an ML model of the study of adsorption in HSE06 (starting from r2SCAN+rVV10's structures) predicts that the (001) surface plane of Ni2 Pt8 Ti1 (C2/m, monoclinic) has an Ead of O using HSE06 of 1.61 eV. ML-r2SCAN+U gives Al1 Cu2 Fe1 O4 (Pmn21, orthorhombic) an electron effective mass of 9.3 m₀. ML-r2SCAN+rVV10 predicts that the (11-20) surface plane of Co1 O1 Se1 Sr1 (P63mc, hexagonal) has a surface energy γ of 0.90 J m-2. ML-r2SCAN predicts that neutral V_O in Mg1 Ni1 O2 (Pmmn, orthorhombic) (O-rich) has a defect formation energy of 5.50 eV. ML-r2SCAN+rVV10 gives the (100) surface plane of K2 O3 Rh1 (Immm, orthorhombic) an electron work function of 2.59 eV. ML-r2SCAN predicts that Ge5Be4Hg (P4/mmm) has a G-modulus of 24.2 GPa. ML-r2SCAN+rVV10 predicts that In4Bi3 (R-3m) has an estimated band gap Eg of 0.00 eV. ML-r2SCAN+rVV10 predicts that amorphous In54Si28Zr11Mg7 oxide (remark: a learned potential made the glass) has a ΔEf of -2.44 eV/atom.